| crystal | symmetry | case | theory | remark | result |
|---|---|---|---|---|---|
| I4/mmm Sr₃Ti₂O₇(001) covered by P3̄m1 MgAl₂C₂(101̄1) | - | - | ML-r²SCAN+rVV10 | this method failed a lab check | work of interfacial separation 1.28 J/m2 |
| MgZrO3 | R-3c | - | ML-HSE06 | - | high-frequency dielectric constant 3.80 |
| Ra₃La₂BF₁₅ | C2/c, no. 15 | - | ML-r2SCAN | - | predicted band gap 6.92 eV |
| HfPbSe₄ (201̄) surface | Cm, no. 8 | - | an ML model of the study of adsorption in HSE06+D4 (starting from r²SCAN+rVV10's structures) | - | H* adsorption energy ΔE_ads (hybrid DFT, HSE06+D4) 0.35 eV |
| MoB on GaN(0001) | - | - | ML-r²SCAN with HSE06 band edges | this method failed a lab check | n-type barrier height 1.32 eV |
| a-SnO₂-Al₂O₃-Nb₂O₅-Ga₂O₃ (molar ratio 50.7:21.6:16.4:11.2) | - | - | ML-r²SCAN+rVV10 | a learned potential made the glass | modulus of elasticity 123 GPa |
| Pb(001) on CoSi2(110) (fluorite structure) | - | - | ML-r²SCAN+rVV10 | this method failed a lab check | work of separation (WoS) 1.51 J/m2 |
| HgScHf₂N₂ | P6₃/mmc, no. 194 | neutral N vacancy (V_N), N-rich | ML-r2SCAN | - | energy of formation 4.60 eV |
| Se₄Nb₁₀TeTcO₃₆ | P1̄, no. 2 | - | ML-r2SCAN | - | bulk modulus B 66 GPa |
| C2/c yttrium niobate (010) covered by R3̄m antimony telluride (0001) | - | - | ML-r²SCAN+rVV10 | this method failed a lab check | work of interfacial separation 0.30 J/m2 |
| I4/mmm Pt2Si(100) on I4/mmm Ca4P2O(001) | - | - | ML-r²SCAN+rVV10 | this method failed a lab check | work of interfacial separation 1.60 J/m2 |
| LiCa₂Hg₁₂Zn₄GaO₂₀ | P1̄, no. 2 | - | ML-r²SCAN+U+rVV10 | - | mean hole effective mass mh* 2.65 m0 |
| bismuth(0001)–sodium tantalate (120) interface | - | - | ML-r²SCAN+rVV10 | this method failed a lab check | work of separation (WoS) 0.23 J/m2 |
| amorphous Sb17Ge27In21S35 | - | - | ML-r2SCAN | a learned potential made the glass | static relative permittivity 28.5 |
| Li(IF5)2(HF2) | I4/mcm | - | ML-HSE06 | - | high-frequency dielectric constant 2.21 |
| junction between BaₓPb₁₋ₓSnO₃ (x = 0.5) and YGaO₃, (001) orientation, at the in-plane lattice constant of SrTiO₃ | - | - | an ML model of a dielectric-dependent hybrid+SOC | this method failed a lab check | valence-band edge of Ba₀.₅Pb₀.₅SnO₃ above that of YGaO₃ 0.38 eV |